Surrogate-model predictions

ML-estimated HSE06 gives O-site I neighboring an interstitial Na atom in monoclinic hafnia (remark: shallow levels aren't counted) a (8+/6+) defect level below the bottom of the conduction band of 5.55 eV.